Estimates for ideal, clean interfaces

crystal	theory	ideal work of separation (W$_{sep}$) [J/m2]
hexagonal Nb$_{2}$AlC(0001)/cubic ScAs(100) interface	ML-predicted r2SCAN+rVV10	3.2
zircon-type CaCrO$_{4}$(100)/cubic HfO$_{2}$(111) interface	ML-predicted r2SCAN+rVV10	0.9